Formula; Symmetry; Functional; E(VB) − E(VB−1) in the spin channel of the valence-band maximum [eV]
LiEu3GeO4Cl3; Pmna; ML-r2SCAN; 0.000
C2H2Cl2Cu2As3; Pnna; ML-r2SCAN+rVV10; 0.002
C6H4F2CuP2Po; P21/m; ML-r2SCAN+rVV10; 0.010
CaMnAl2O6; C2/m; ML-r2SCAN+U; 0.084
Rb3CrH6; Fm-3m; ML-r2SCAN; 0.000
NiMn3Sc2(AsO4)6; P1; ML-r2SCAN+U; 0.318
BaUO3; Imma; ML-r2SCAN; 0.008
K3NaPu2S6; C2/m; ML-r2SCAN+rVV10; 0.040
ZrVPO6; P-31c; ML-r2SCAN+U; 0.005
Li4Cu2TeS3; P2_13; ML-r2SCAN; 0.005
Ba2CrSbSe6; P2_1/c; ML-r2SCAN+U; 0.005
Pt2IrF8; Cm; ML-r2SCAN+U+rVV10; 0.092
MgMoBr6; Cm; ML-r2SCAN+U+rVV10; 0.038
Zn3Fe2GeS8; Aem2; ML-r2SCAN; 0.068
NiMo3F20; P-1; ML-r2SCAN+U; 0.017
CaMnVO(PO4)2; Ibam; ML-r2SCAN+U; 0.017
Ca2V2O3F3; P2_1; ML-r2SCAN+U; 0.004
strontium chromite (SrCrO3); P4/mbm; ML-r2SCAN+U; 0.002
CuZnNb2O7; C2; ML-r2SCAN; 0.287
BaGeIrO6; P-31c; ML-r2SCAN; 0.011
Sr2ScNpS6; P2_1/c; ML-r2SCAN+rVV10; 0.003
Mn3In2Cr12Se24; I-4m2; ML-r2SCAN; 0.000
BaPtIrO6; P312; ML-r2SCAN; 0.060
Cu2ZnH2F8; C2/m; ML-r2SCAN+U; 0.019
ScCu2O4; I4_1/a; ML-r2SCAN; 0.399
KMgFeF6; Imma; ML-r2SCAN+U; 0.032
Cs4CeNpSe7; C2/c; ML-r2SCAN+rVV10; 0.010
CoLiPdF5; C2/c; ML-r2SCAN; 0.037
Bi5AsFe4O15; P2_12_12_1; ML-r2SCAN+U; 0.004
IrCrF6; Fm-3m; ML-r2SCAN+U; 0.000
trinickel bis(orthophosphate) (Ni3(PO4)2); P1; ML-r2SCAN; 0.080
Rb2VF5; Immm; ML-r2SCAN+U; 0.069